Estimates, from a fitted model

# ML-estimated total thermal conductivity [W/(m K)]; ML-estimated formation enthalpy per atom [eV/atom]; ML-estimated Debye temperature [K]; ML-estimated shear modulus [GPa]; ML-estimated bulk modulus [GPa]
CoP<sub>6</sub>Pt = 15 -0.51 508 101 164
LiTmO2 = 5.2 -3.28 430 60 108
Cd0.96Be0.04Te (F-43m) = 2.9 -0.49 161 14.7 42.6
KGa<sub>2</sub>AgSe<sub>4</sub> (I-42d, tetragonal) = 0.75 -0.79 182 12.7 32.4
Zr<sub>2</sub>Te<sub>5</sub> = 7.3 -0.93 191 20.6 36.3
Al<sub>2</sub>Si<sub>0.94</sub>Ge<sub>0.06</sub>O<sub>5</sub> = 8 -3.35 836 101 164
Rb<sub>2</sub>Sn<sub>2</sub>O<sub>5</sub> = 3.2 -1.90 317 34.4 71
H2ZrWO6 = 2.7 -2.31 355 33.4 69